Task: estimate the ML-r2SCAN meta-GGA result for RuMgLa2O6 (space group R-3).
Answer: magnon bandwidth 17.3 meV

Q: What does ML-r2SCAN+rVV10 give for Pt2PO4Br (space group Ama2)?
A: The modulus of elasticity is 84 GPa.